Machine-learning estimates, not calculations

When Pa-3 MgSe2(100) on I-42d ZnSnSb2(100) is calculated with estimated r2SCAN+rVV10, the ideal work of separation is 0.5 J/m².

When Pa-3 RuS2(100) on Pmc21 InGaN2(100) [wurtzite (11-20)] is calculated with estimated r2SCAN+rVV10, the ideal work of separation is 2.5 J/m².

When Fm-3m HfN(100) on Pbcn W2C(111) is calculated with estimated r2SCAN+rVV10, the ideal work of separation is 3.4 J/m².

When the RuAl(110)/Fe2P-type Pd2Si(0001) interface is calculated with estimated r2SCAN+rVV10 (remark: this method has passed no lab check, and failed one on pairs that react), the ideal work of separation is 3.6 J/m².

We ran estimated r2SCAN+rVV10 on the Pb(111)/thortveitite-type Sc2Si2O7(110) interface (remark: this method failed a lab check: a work of adhesion's change between two substrates) and found that its ideal work of separation is 0.4 J/m².

When Ca2PI(10-14) with a Li(111) overlayer is calculated with estimated r2SCAN+rVV10 (remark: this method failed a lab check: work of separation), the ideal work of separation is 0.6 J/m².

When MgSiAs2(001) with a ZrW2(100) overlayer is calculated with estimated r2SCAN+rVV10 (remark: this method failed a lab check: work of separation), the ideal work of separation is 3.4 J/m².

When the Ce(001)/Ga-ended 211 MAX-type Ti2GaC(0001) interface is calculated with estimated r2SCAN+rVV10 (remark: this method has passed no lab check, and failed one on pairs that react), the ideal work of separation is 2.8 J/m².

We ran estimated r2SCAN+rVV10 on P-6m2 TaN(11-20) on P-62m Pd2Ge(11-21) and found that its ideal work of separation is 3.2 J/m².

We ran estimated r2SCAN+rVV10 on the Ba(110)/rock salt-type BaO(110) interface (remark: this method failed a lab check: a work of adhesion's change between two substrates) and found that its ideal work of separation is 0.9 J/m².

We ran estimated r2SCAN+rVV10 on R-3m Ti5Al2C3(0001) on P63/mcm Sc5Ge3(0001) and found that its ideal work of separation is 3.4 J/m².

When cubic CdS(111)B with a BiF3(101) overlayer is calculated with estimated r2SCAN+rVV10, the ideal work of separation is 0.9 J/m².

When hexagonal CdS(11-20) with an ε-GaSe(0001) overlayer is calculated with estimated r2SCAN+rVV10, the ideal work of separation is 0.2 J/m².

When Fd-3m Si(110) on F-43m ScNiBi(110) is calculated with estimated r2SCAN+rVV10, the ideal work of separation is 2.2 J/m².

We ran estimated r2SCAN+rVV10 on K2HgO2(001) with a tetragonal YSi2(103) overlayer (remark: this method failed a lab check: work of separation) and found that its ideal work of separation is 0.3 J/m².

We ran estimated r2SCAN+rVV10 on the TiAl(101)/olivine-type BeAl2O4(100) interface (remark: this method failed a lab check: a work of adhesion's change between two substrates) and found that its ideal work of separation is 1.9 J/m².